Neural-network predictions for known or invented materials.

MgCdAg4Ge2Se4S4 (P4/m), at 300 K
functional: ML-DFT-r2SCAN
isotopically pure κph: 0.46 W m-1 K-1

BiCrO4(OH) (P21/c), at 300 K
functional: ML-DFT-r2SCAN
isotopically pure κph: 1.31 W m-1 K-1

Be2SeO (P-4m2), temperature: 300
functional: ML-r2SCAN+rVV10
mean κ_lat at 300 K with no phonon–isotope scattering (r2SCAN phonon BTE): 95 W m-1 K-1

AlCd2CuSe4 (Cm, #8), at 300 K
functional: ML-r2SCAN+rVV10
isotopically pure κph: 1.99 W m-1 K-1

FeO2 (R-3m), at 300 K
functional: ML-r2SCAN+U
isotopically pure κph: 27.9 W m-1 K-1

Al2MgSiP4 (P-42m, #111), temperature: 300
functional: ML-DFT-r2SCAN
mean κ_lat at 300 K with no phonon–isotope scattering (r2SCAN phonon BTE): 44 W m-1 K-1

Ba3Sn3Bi4 (R3m), at 300 K
functional: ML-r2SCAN+rVV10
isotopically pure κph: 0.77 W m-1 K-1

ZrNiZnO4 (Imma, #74), at 300 K
functional: ML-r2SCAN+U
isotopically pure κph: 11.6 W m-1 K-1

ReNdCs2N4 (Pmn2_1, #31), at 300 K
functional: ML-DFT-r2SCAN
isotopically pure κph: 1.16 W m-1 K-1

Sc5Lu5CaSiO18 (P2_1/c, #14), at 300 K
functional: ML-DFT-r2SCAN
isotopically pure κph: 2.30 W m-1 K-1

LTT NiLa2O4, at 300 K
functional: ML-r2SCAN+U
isotopically pure κph: 2.84 W m-1 K-1

V3Si2O8 (C2, #5), at 300 K
functional: ML-r2SCAN+U
isotopically pure κph: 16.1 W m-1 K-1

Ba2La2O5 (Cmce), at 300 K
functional: ML-DFT-r2SCAN
isotopically pure κph: 1.68 W m-1 K-1

Be2CdTe3 (Cc, #9), temperature: 300
functional: ML-r2SCAN+rVV10
mean κ_lat at 300 K with no phonon–isotope scattering (r2SCAN phonon BTE): 8.2 W m-1 K-1

Al11AcO17 (P6_3/mmc, #194)
functional: ML-DFT-r2SCAN
mean κ_lat at 300 K with no phonon–isotope scattering (r2SCAN phonon BTE): 9.0 W m-1 K-1

SnScSbO6 (P6_3mc, #186), temperature: 300
functional: ML-DFT-r2SCAN
mean κ_lat at 300 K with no phonon–isotope scattering (r2SCAN phonon BTE): 17.5 W m-1 K-1

MoSc2O6 (C2/c, #15), temperature: 300
functional: ML-DFT-r2SCAN
mean κ_lat at 300 K with no phonon–isotope scattering (r2SCAN phonon BTE): 3.19 W m-1 K-1

Cr2CoSeS3 (Cm, #8), at 300 K
functional: ML-DFT-r2SCAN
isotopically pure κph: 4.8 W m-1 K-1

AgCuHgGeS4 (I-4), temperature: 300
functional: ML-r2SCAN+rVV10
mean κ_lat at 300 K with no phonon–isotope scattering (r2SCAN phonon BTE): 0.70 W m-1 K-1

Na2ThAs2 (P-3m1)
functional: ML-r2SCAN+rVV10
mean κ_lat at 300 K with no phonon–isotope scattering (r2SCAN phonon BTE): 3.5 W m-1 K-1

PbTi3O8 (P2, #3), at 300 K
functional: ML-DFT-r2SCAN
isotopically pure κph: 5.2 W m-1 K-1

TiGeO3 (P21/c), at 300 K
functional: ML-r2SCAN+U
isotopically pure κph: 4.7 W m-1 K-1

SnBe2SiP4 (P4/mmm, #123), temperature: 300
functional: ML-r2SCAN+rVV10
mean κ_lat at 300 K with no phonon–isotope scattering (r2SCAN phonon BTE): 42 W m-1 K-1

Sr2KN3 (Cmce), at 300 K
functional: ML-DFT-r2SCAN
isotopically pure κph: 2.25 W m-1 K-1